Estimated by a model fitted to DFT

When the C_O–W_Hf center in ferroelectric orthorhombic hafnium oxide is calculated with estimated HSE06 (remark: shallow levels aren't counted), the transition level ε(−6/−8) measured from the VBM is 6.02 eV.